Surrogate-model predictions

{"compound": "Pt2Ge3(100) on a Ta(100) substrate", "method": "ML-r²SCAN+rVV10", "work of separation [J/m²]": 4.4}
{"compound": "P63/mmc InSe(0001) on I4/mcm BaTe2(112)", "method": "ML-r²SCAN+rVV10", "work of separation [J/m²]": 0.3}
{"compound": "LaRu2(111) on a TaNi3(010) substrate", "method": "ML-r²SCAN+rVV10", "work of separation [J/m²]": 3.9}
{"compound": "Im-3m Na(111) on P63/mmc AuSn(0001)", "method": "ML-r²SCAN+rVV10", "work of separation [J/m²]": 1.8}
{"compound": "Pmmn Cu3Al(100) on Pnma GdAlO3(110)", "method": "ML-r²SCAN+rVV10", "remark": "this method failed a lab check: work of separation", "work of separation [J/m²]": 1.2}
{"compound": "ZrB12(100) on a HfSe3(101) substrate", "method": "ML-r²SCAN+rVV10", "remark": "this method failed a lab check: work of separation", "work of separation [J/m²]": 1.3}
{"compound": "Ru(0001)/BeAl2O4(100) (olivine type)", "method": "ML-r²SCAN+rVV10", "remark": "this method failed a lab check: a work of adhesion's change between two substrates", "work of separation [J/m²]": 1.7}
{"compound": "Rh(111) on a cubic La(111) substrate", "method": "ML-r²SCAN+rVV10", "work of separation [J/m²]": 4.4}
{"compound": "ZnSnSb2(110) on a PbSb2O6(10-11) substrate", "method": "ML-r²SCAN+rVV10", "work of separation [J/m²]": 0.9}
{"compound": "Fm-3m Co2FeAl(110) on F-43m BP(110)", "method": "ML-r²SCAN+rVV10", "remark": "this method failed a lab check: work of separation", "work of separation [J/m²]": 2.9}
{"compound": "tetragonal HfO2(101) on an AlN(0001)B substrate", "method": "ML-r²SCAN+rVV10", "work of separation [J/m²]": 3.2}
{"compound": "Ru7B3(11-20) on a Mo2GaC(10-10) substrate", "method": "ML-r²SCAN+rVV10", "work of separation [J/m²]": 3.9}
{"compound": "ScPd3(100) on a GaAs(100) substrate", "method": "ML-r²SCAN+rVV10", "remark": "this method failed a lab check: work of separation", "work of separation [J/m²]": 2.8}
{"compound": "SiGe(110) on a Ba2ZrO4(001) substrate", "method": "ML-r²SCAN+rVV10", "work of separation [J/m²]": 0.6}
{"compound": "CrN(100) on an AgIn5Se8(001) substrate", "method": "ML-r²SCAN+rVV10", "work of separation [J/m²]": 0.8}
{"compound": "Re(0001)/Mo2C(101) (ζ-Fe2N type)", "method": "ML-r²SCAN+rVV10", "remark": "this method has passed no lab check, and failed one on pairs that react", "work of separation [J/m²]": 4.5}
{"compound": "KErS2(10-14) on a BiInO3(110) substrate", "method": "ML-r²SCAN+rVV10", "work of separation [J/m²]": 0.8}
{"compound": "Mo(110) on a La10Si8O3(10-10) substrate", "method": "ML-r²SCAN+rVV10", "work of separation [J/m²]": 3}
{"compound": "P63/mmc Ru(0001) on I4/mmm Ba4Sb2O(101)", "method": "ML-r²SCAN+rVV10", "remark": "this method failed a lab check: work of separation", "work of separation [J/m²]": 1.7}
{"compound": "Pm-3m NiAl(111) on C2/m Nb6C5(110)", "method": "ML-r²SCAN+rVV10", "work of separation [J/m²]": 4.1}
{"compound": "MnSb(10-10) on a PdS2(001) substrate", "method": "ML-r²SCAN+rVV10", "remark": "this method failed a lab check: work of separation", "work of separation [J/m²]": 0.4}
{"compound": "LaCd(100) on a MgGeN2(100) substrate", "method": "ML-r²SCAN+rVV10", "remark": "this method failed a lab check: work of separation", "work of separation [J/m²]": 2.6}
{"compound": "F-43m CdS(110) on P-4m2 HgCdTe2(100) [zincblende (110)]", "method": "ML-r²SCAN+rVV10", "work of separation [J/m²]": 0.3}
{"compound": "Fe(110)/Mo-ended Mo3Si(110) (A15 type)", "method": "ML-r²SCAN+rVV10", "remark": "this method has passed no lab check, and failed one on pairs that react", "work of separation [J/m²]": 5.3}
{"compound": "Co2FeAl(100) on a Bi2TeO5(100) substrate", "method": "ML-r²SCAN+rVV10", "remark": "this method failed a lab check: work of separation", "work of separation [J/m²]": 1.5}
{"compound": "Ba2PbO4(001) on an AgGaSe2(101) substrate", "method": "ML-r²SCAN+rVV10", "work of separation [J/m²]": 0.5}
{"compound": "LiPd(0001) on a BaZnF4(010) substrate", "method": "ML-r²SCAN+rVV10", "remark": "this method failed a lab check: work of separation", "work of separation [J/m²]": 0.8}
{"compound": "TiCoSb(110) on an InS(100) substrate", "method": "ML-r²SCAN+rVV10", "work of separation [J/m²]": 1.7}
{"compound": "Bi(0001) on a ZrW2(111) substrate", "method": "ML-r²SCAN+rVV10", "work of separation [J/m²]": 2.8}
{"compound": "Ti2N(210) on a HfH2(101) substrate", "method": "ML-r²SCAN+rVV10", "work of separation [J/m²]": 2.8}
{"compound": "MoB2(10-14) on a MgTe(11-20) substrate", "method": "ML-r²SCAN+rVV10", "remark": "this method failed a lab check: work of separation", "work of separation [J/m²]": 1.1}
{"compound": "P4/nmm HfSiS(001) on R-3m RbTmS2(10-14)", "method": "ML-r²SCAN+rVV10", "remark": "this method failed a lab check: work of separation", "work of separation [J/m²]": 0.4}